# Surrogate-model predictions for real and hypothetical materials (not calculations)

When Cs3Tb2DyTe6Se (Cc) is calculated with ML-hybrid DFT (HSE06) (remark: 4f levels left out), the estimated Eg^dir is 1.69 eV.

When AgBi(PO4)2 (C2/m) is calculated with ML-hybrid DFT (HSE06), the estimated Eg^dir is 1.60 eV.

When SrCaBe2Sn4N8 (Cc) is calculated with ML-DFT (r2SCAN), the estimated Eg^dir is 1.54 eV.

We ran ML-hybrid DFT (HSE06) on Cs8Pb3Sn2S4 (P1) and found that its estimated Eg^dir is 1.53 eV.

We ran ML-hybrid DFT (HSE06) on Ga6SiSn2S3 (P-1) and found that its estimated Eg^dir is 1.25 eV.

When Rb2TcI2Cl4 (C2/m) is calculated with ML-r2SCAN+rVV10, the estimated Eg^dir is 1.63 eV.

We ran ML-hybrid DFT (HSE06) on Sr3PdHf2O9 (P-3m1) and found that its estimated Eg^dir is 3.64 eV.

We ran ML-hybrid DFT (HSE06) on Cd2LaYAl2Ti2O12 (P1) and found that its estimated Eg^dir is 4.47 eV.

We ran ML-hybrid DFT (HSE06) on NaTlGa2Cl8 (R-3) and found that its estimated Eg^dir is 5.96 eV.

When Cd2Ga2S5 (P-3m1) is calculated with ML-rev-vdW-DF2, the estimated Eg^dir is 0.64 eV.

We ran ML-r2SCAN+rVV10 on NaFeBr3 (C2/c) and found that its estimated Eg^dir is 1.80 eV.

We ran ML-hybrid DFT (HSE06) on Fe4SnSe3O15 (P21/m) and found that its estimated Eg^dir is 2.22 eV.

When Sm2NiO4 (Cmce) is calculated with ML-hybrid DFT (HSE06) (remark: 4f levels left out), the estimated Eg^dir is 3.72 eV.

We ran ML-DFT (r2SCAN) on Y2MoO6 (P2/c) and found that its estimated Eg^dir is 2.85 eV.

When FrCsTe2 (P-62m) is calculated with ML-r2SCAN+rVV10, the estimated Eg^dir is 1.19 eV.

We ran ML-r2SCAN+rVV10 on Tl3RbAs2O5 (Cm) and found that its estimated Eg^dir is 2.64 eV.

We ran ML-hybrid DFT (HSE06) on MgZnNi3O8 (R-3m) and found that its estimated Eg^dir is 2.48 eV.

When CuPbPuCl6 (P-31c) is calculated with ML-hybrid DFT (HSE06), the estimated Eg^dir is 3.02 eV.

We ran ML-r2SCAN+rVV10 on Ag2HfSnO5 (P-1) and found that its estimated Eg^dir is 1.19 eV.

When Mg3In2GaP3Se3 (P3m1) is calculated with ML-hybrid DFT (HSE06), the estimated Eg^dir is 1.75 eV.

When Dy2SeS2 (P2_1/c) is calculated with ML-hybrid DFT (HSE06) (remark: 4f levels left out), the estimated Eg^dir is 2.61 eV.

When Tl3Cr4Fe3HgF24 (P-1) is calculated with ML-r2SCAN+U, the estimated Eg^dir is 1.26 eV.

When CuN3H6O3I (P-1) is calculated with ML-hybrid DFT (HSE06), the estimated Eg^dir is 3.38 eV.

We ran ML-hybrid DFT (HSE06) on CaMgVRuO6 (C2/m) and found that its estimated Eg^dir is 1.77 eV.

We ran ML-r2SCAN+rVV10 on TbSb3Se6 (P2_1/m) (remark: 4f levels left out) and found that its estimated Eg^dir is 0.86 eV.

When ordered Ba0.5Sr0.5Ga4O7 (Immm) is calculated with ML-hybrid DFT (HSE06), the estimated Eg^dir is 4.44 eV.

When Zn3Se2Te (Cc) is calculated with ML-GW (G₀W₀@r2SCAN), the estimated Eg^dir is 2.52 eV.

We ran ML-hybrid DFT (HSE06) on Fr3CsGa4O8 (P2_12_12_1) and found that its estimated Eg^dir is 4.41 eV.

We ran ML-r2SCAN+rVV10 on CuFe2F8 (P-1) and found that its estimated Eg^dir is 1.26 eV.

We ran ML-r2SCAN+rVV10 on B10H20ClNO3 (P2_1) and found that its estimated Eg^dir is 5.28 eV.

When LaTbH2I4 (P-6m2) is calculated with ML-hybrid DFT (HSE06) (remark: 4f levels left out), the estimated Eg^dir is 3.78 eV.

When CsK2PuCl6 (R3) is calculated with ML-r2SCAN+U+rVV10, the estimated Eg^dir is 2.05 eV.